Machine-learning estimates, not calculations

When Y occupying one Ti site and the Sn_Ti substitutional defect side by side in anatase TiO2 is calculated with ML-HSE06, the defect-pair binding energy for Sn_Ti(0) + Y_Ti(+1) → Sn_Ti–Y_Ti(+1) is 0.04 eV.